Properties predicted by machine learning for materials that may not exist (not calculations).

ML-r²SCAN shifted to the HSE06 gap gives RbGa2VO6 in P3m1 a direct-transition absorption coefficient α(589 nm) of 0.0 per μm.

ML-r²SCAN+rVV10 shifted to the HSE06 gap gives sodium cadmium oxide (Na4CdO3) in Imm2, No. 44 a direct-transition absorption coefficient α(589 nm) of 0.0 per μm.

ML-r²SCAN+rVV10 shifted to the HSE06 gap gives Cs2LiYCl6 (cesium lithium yttrium chloride) in Fm-3m, No. 225 a direct-transition absorption coefficient α(589 nm) of 0.0 per μm.

ML-r²SCAN shifted to the HSE06 gap gives thallium scandium hafnium oxide (Tl3Sc3HfO8) in R-3m, No. 166 a direct-transition absorption coefficient α(589 nm) of 0.0 per μm.

ML-r²SCAN+rVV10 shifted to the HSE06 gap predicts that CaGa2S4 (calcium thiogallate) in P-3m1, No. 164 has a direct-transition absorption coefficient α(589 nm) of 0.1 per μm.

ML-r²SCAN shifted to the HSE06 gap predicts that TlLa2ReO6 in P21/c has a direct-transition absorption coefficient α(589 nm) of 5.6 per μm.

ML-r²SCAN shifted to the HSE06 gap predicts that calcium thorium niobium nitride (Ca2Th2NbN7) in Cmce, No. 64 has a direct-transition absorption coefficient α(589 nm) of 0.1 per μm.

ML-r²SCAN+U shifted to the HSE06 gap predicts that cesium potassium molybdenum oxide (Cs2K5Mo3O13) in P2/c, No. 13 has a direct-transition absorption coefficient α(589 nm) of 0.0 per μm.

ML-r²SCAN+rVV10 shifted to the HSE06 gap predicts that Rb5CsGeAt2H8 in C2/m, No. 12 has a direct-transition absorption coefficient α(589 nm) of 0.0 per μm.

ML-r²SCAN+rVV10 shifted to the HSE06 gap predicts that potassium barium bromide (KBaBr3) in R-3, No. 148 has a direct-transition absorption coefficient α(589 nm) of 0.0 per μm.

ML-r²SCAN+U shifted to the HSE06 gap predicts that strontium lanthanum oxide (Sr2LaO4) in P21/c, No. 14 has a direct-transition absorption coefficient α(589 nm) of 0.0 per μm.

ML-r²SCAN+rVV10 shifted to the HSE06 gap gives AgC4S10H10F2 in P-1, No. 2 a direct-transition absorption coefficient α(589 nm) of 1.3 per μm.

ML-r²SCAN+rVV10 shifted to the HSE06 gap gives hafnium tin chloride (HfSnCl6) in R-3, No. 148 a direct-transition absorption coefficient α(589 nm) of 0.0 per μm.

ML-r²SCAN shifted to the HSE06 gap predicts that Mg2KH3S2O10 in C2/m, No. 12 has a direct-transition absorption coefficient α(589 nm) of 0.0 per μm.

ML-r²SCAN+rVV10 shifted to the HSE06 gap predicts that tantalum selenide (Ta2Se9) in C2/c, No. 15 has a direct-transition absorption coefficient α(589 nm) of 12.4 per μm.

ML-r²SCAN shifted to the HSE06 gap predicts that SnAg3Na4SI7 in Cmcm, No. 63 has a direct-transition absorption coefficient α(589 nm) of 0.0 per μm.

ML-r²SCAN shifted to the HSE06 gap gives the Zr-Au-Al compound ZrAuAl in F-43m, No. 216 a direct-transition absorption coefficient α(589 nm) of 48.6 per μm.

ML-r²SCAN shifted to the HSE06 gap gives Tl2Sr3O6 in Pbam a direct-transition absorption coefficient α(589 nm) of 0.5 per μm.

ML-r²SCAN+rVV10 shifted to the HSE06 gap predicts that GaLa2SrSiAsO9 in P21/c, No. 14 has a direct-transition absorption coefficient α(589 nm) of 0.0 per μm.

ML-r²SCAN shifted to the HSE06 gap predicts that Rb2FeInO4 in P2/m has a direct-transition absorption coefficient α(589 nm) of 0.0 per μm.

ML-r²SCAN+rVV10 shifted to the HSE06 gap gives TlErSe5S3 in R-3m, No. 166 a direct-transition absorption coefficient α(589 nm) of 12.3 per μm.

ML-r²SCAN+U shifted to the HSE06 gap predicts that NbFeO2F4 in Cmmm, No. 65 has a direct-transition absorption coefficient α(589 nm) of 0.0 per μm.

ML-r²SCAN+rVV10 shifted to the HSE06 gap predicts that barium calcium magnesium selenide (BaCa2MgSe4) in Cmcm, No. 63 has a direct-transition absorption coefficient α(589 nm) of 0.0 per μm.

ML-r²SCAN shifted to the HSE06 gap gives potassium magnesium molybdenum oxide (K2Mg2Mo3O12) in P21/c, No. 14 a direct-transition absorption coefficient α(589 nm) of 0.0 per μm.